{"compound": "Li2TlInSi4O12", "space_group": "P-1", "method": "ML-r2SCAN", "average electron effective mass [m_e]": 0.6}
{"compound": "Ba2Sr2P2O", "space_group": "I4/mmm", "system": "(001) face", "method": "ML-r2SCAN+rVV10", "specific surface energy [J/m^2]": 0.5}